These calculated values have been blurred a little, so none is exact

1. HfO2 [P21/c], mobile interstitial S carrying total charge +2, monoclinic: approximate r2SCAN energy barrier for diffusion (excluding formation) (within the (1 0 0) plane) 2.59 eV
2. hexagonal GaN, first-neighbour pair formed by Li occupying one Ga site and the Ge-on-Ga substitution: approximate HSE06 pair binding energy at total charge -1 0.87 eV